Estimates, from a fitted model

Columns: ML-estimated elastic constant c33 [GPa]; ML-estimated Debye temperature θ_D [K]; ML-estimated enthalpy of formation from the elements [eV per atom]; ML-estimated melting point [K]
PrAgO2, 211, 250, -2.35, 1900
YNi2B2N, 294, 508, -0.78, 1900
Sn3B12MoS23, 45.4, 291, -0.51, 980
CuO3, 50, 329, -0.17, 590
Eu4Re3O12, 272, 401, -2.65, 2000
CuVAs2, 178, 312, -0.32, 1200
ZrGe2Co2, 284, 421, -0.57, 1700
Ti3In, 213, 357, -0.19, 1700
Y2B, 114, 311, -0.35, 1600
Ti0.2Nb0.8B1.97, 440, 895, -0.81, 3200
Rb3AsSe3, 32.7, 141, -1.06, 850
Cs3Co0.4Zn0.6Br5 (I4/mcm), 22.0, 126, -1.73, 770
Eu3In2Ge6P12, 92, 290, -0.50, 1200
Br3CoRb (P63/mmc), 35.2, 140, -1.28, 780
Sr3PrTa3O12, 190, 395, -3.38, 2000
CuO6, 31.4, 267, -0.06, 360
Zn0.0105Mg0.0245Zr0.035Al0.93Sb, 87, 278, -0.27, 1200
V4.5H0.5Si3, 348, 655, -0.55, 2000
Na2CaO2 (P-3m1, No. 164), 115, 547, -2.23, 1700
LuFe2SiB2, 290, 489, -0.57, 1800
Sr(HO)2, 35.5, 337, -2.01, 1000
Mg0.056Hf0.0549Cr0.0011Al0.888N, 335, 816, -1.62, 2400
F, 11.0, 157, -0.22, 78
Mg0.063Zr0.0315Hf0.0315Al0.874N, 327, 814, -1.61, 2300
Zn2In, 90, 218, -0.01, 580
EuAu3, 126, 151, -0.57, 1400
Mo5SiAs2, 382, 434, -0.31, 2100
LaInSe3, 95, 221, -1.47, 1400
Sr2LaI2F5, 42.0, 222, -3.61, 1300
HfP, 319, 347, -1.44, 2600
PbZr0.9Ti0.1O3, 176, 343, -2.68, 1600
Ca3Tm5, 42.8, 169, -0.03, 1200